These calculated values have been blurred a little, so none is exact

approximate HSE06 predicts that a complex of a C atom occupying an O site and Zr at an Al site in α-Al2O3 (remark: C_O–Zr_Al(-3) has rearranged away from the named sites; the host may rearrange around C_O–Zr_Al(-3)) has a binding energy (positive if they attract) (C_O(-2) + Zr_Al(-1) → C_O–Zr_Al(-3)) of -0.14 eV.
approximate HSE06 predicts that Ca on Zr's site next to a vacancy of O in monoclinic ZrO2 has a transition level above valence band (0/-1) of 4.17 eV.
approximate HSE06 gives Al substituting for Si paired with the H_i defect at nearest-neighbour distance in 4H-SiC a binding energy of the pair in charge state -2 of -0.69 eV.
approximate HSE06 gives a single Mg atom replacing Hf directly beside one Mg atom in place of a host Hf atom in ferroelectric orthorhombic HfO2 (remark: the host may rearrange around Mg_Hf–Mg_Hf(0); the host may rearrange around Mg_Hf(0)) a binding energy in the neutral charge state of 1.48 eV.
approximate HSE06 predicts that the V_O defect adjacent to B occupying one Si site in orthorhombic Si2N2O has a binding energy of the neutral pair of 2.85 eV.
approximate HSE06 predicts that the first-neighbour pair formed by Si occupying one In site and the P vacancy in zinc-blende InP has a +1/0 ionization level above the VBM of 1.37 eV.
approximate HSE06 gives Be on B's site next to Mg on B's site in cubic BN a binding energy when E_F lies at the conduction band's bottom of -0.75 eV.
approximate HSE06 predicts that the first-neighbour pair formed by the F_i defect and Ge occupying one Si site in c-Si has a binding energy (positive if they attract) (between neutral defects) of 0.23 eV.
approximate HSE06 predicts that O on Se's site next to interstitial H in 2H-WSe2 (space group P63/mmc) has a binding energy (positive if they attract) (between neutral defects) of -0.42 eV.
approximate HSE06 predicts that Li on Ga's site next to N on O's site in β-Ga2O3 has a reaction energy gain for Li_Ga(-2) + N_O(-1) → Li_Ga–N_O(-3) of -1.5 eV.
approximate HSE06 predicts that Hf on Si's site next to Hf on Si's site in beta-Si3N4 (space group P63/m) has a binding energy (positive if they attract) (Hf_Si(-1) + Hf_Si(-1) → Hf_Si–Hf_Si(-2)) of 0.25 eV.
approximate HSE06 gives Li on Al's site next to O on N's site in 2H-AlN a binding energy for all-neutral constituents of 6.09 eV.
approximate HSE06 predicts that the C_N-Fe_Ga pair in wurtzite GaN has a binding energy (positive if they attract) (between neutral defects) of 1.15 eV.